## Hg₀.₃₁₂₅Zn₀.₅Mg₀.₁₈₇₅Se–CdS heterointerface, pseudomorphic on In₀.₃₁₂₅Al₀.₆₈₇₅As₀.₈₇₅Sb₀.₁₂₅(001)
ML-HSE06 with spin–orbit coupling results
remark: this method failed a lab check
CBO (second layer relative to the first layer): 0.01 eV

## In0.75Al0.25As/InP on Hg0.4375Mg0.5625Se(110)
ML-HSE06 with spin–orbit coupling results
remark: this method failed a lab check
CBO (second layer relative to the first layer): 0.06 eV

## Al₀.₂₅Ga₀.₇₅As₀.₅P₀.₅–In₀.₃₇₅Al₀.₁₂₅Ga₀.₅As₀.₅₆₂₅P₀.₄₃₇₅ heterointerface, pseudomorphic on Ge(110)
ML-HSE06 with spin–orbit coupling results
remark: this method failed a lab check
CBO (second layer relative to the first layer): -0.20 eV

## In0.0625Ga0.9375N/AlN on MgO(10−10)
ML-HSE06 with spin–orbit coupling results
remark: this method failed a lab check
CBO (second layer relative to the first layer): 1.36 eV